P-3m1 MgBr2(0001) on P21/c LaVO4(010) was studied in ML-r2SCAN+rVV10 with HSE06 band edges, where its VBO (film − the substrate) equals 0.25 eV. CrTi16P7O40 (P1) was studied in ML-r2SCAN+U, where its B0 equals 159 GPa. Pb2(PF6)(HF2)F2 (P-1) was studied in ML-r2SCAN+rVV10, where its electron effective mass m* equals 1.38 m_e. Within ML-r2SCAN+rVV10 with HSE06 band edges, NbB2(0001) on a CaBr2(010) substrate (remark: this method failed a lab check) is found to have an n-type Schottky barrier of 2.24 eV. Within ML-r2SCAN+rVV10 with HSE06 band edges, TiN(100) on a tetragonal ZrO2(001) substrate (remark: this method failed a lab check) is found to have an n-type Schottky barrier of 0.86 eV. Within ML-r2SCAN meta-GGA, neutral Va_Pt in Ba15Zn2In5Pt3 (P3m1) (platinum chemical potential at its upper limit) is found to have an energy of formation of 1.82 eV. Within ML-r2SCAN+rVV10, AgZn2InTe4(110) surface (I-4) is found to have a surface energy σ of 0.45 J/m². Within ML-HSE06 hybrid DFT, Si_Al in Bi7AlO12 (P-1) (remark: further charges may be stable) is found to have a (+/0) level relative to the valence band maximum of 3.20 eV.